1. Ba8PdS2 [C2/m]: ML-r2SCAN+rVV10 plasma energy ħω_p 1.33 eV
2. Ti4NiP [P4/mcc], (100) surface: ML-DFT-r2SCAN electron work function 3.89 eV
3. FMg$_5$O$_{12}$P$_3$ [P6$_3$/m], F–O antisite pair, charge: 0: ML-DFT-r2SCAN formation energy of a close antisite pair 2.81 eV
4. As$_{35}$Ge$_{26}$S$_{15}$Se$_{24}$ glass: ML-r2SCAN+rVV10 (remark: a learned potential made the glass) formation energy per atom -0.07 eV/atom
5. In$_{0.4375}$Ga$_{0.5625}$As/Ge heterojunction on InP(001): ML-HSE06 + SOC (remark: this method failed a lab check) conduction band offset of Ge with respect to In$_{0.4375}$Ga$_{0.5625}$As 0.10 eV
6. amorphous Si87Al5Y5Ba3 oxide: ML-DFT-r2SCAN (remark: a learned potential made the glass) estimated E$_{gap}$ (incl. tail states) 4.83 eV
7. Cd$_2$I$_2$Se [P$\bar{3}$m1]: ML-r2SCAN+rVV10 (remark: without LO-TO splitting) ω$_{max}$(Γ) 172 cm^-1
8. K4As2O5 [Cm]: ML-DFT-HSE06 estimated electronic band gap 4.63 eV